Estimates from a network trained on simulations for possibly hypothetical materials:

When CrAl2S4 (space group P-42m, no. 111) is calculated with ML-r2SCAN+rVV10 shifted to the HSE06 gap, the n_c(589 nm) is 2.3.
We ran ML-r²SCAN on Zr4RhCd (space group F-43m) and found that its product of electrical resistivity ρ and carrier mean free path λ is 28 ×10⁻¹⁶ Ω m².